(0 0 1)-oriented FeZn₂F₆ surface (space group C2/m, #12), from the bulk band edges
functional: ML-hybrid DFT (HSE06)
E_vac − E_VBM: 6.55 eV

(1 0 0)-oriented MoBi₇La₂₁S₄₄ surface (space group P4̄3n, #218), from the bulk band edges
functional: ML-DFT (r2SCAN)
E_vac − E_VBM: 4.43 eV

BiVO₄ (bismuth vanadium tetraoxide) (space group Pnna, #52), (1 0 0) slab, from the bulk band edges
functional: ML-DFT (r2SCAN)
E_vac − E_VBM: 7.39 eV

InF₃ (indium trifluoride) (space group R3̄c, #167), (101̄0) slab, from the bulk band edges
functional: ML-DFT (r2SCAN)
E_vac − E_VBM: 11.17 eV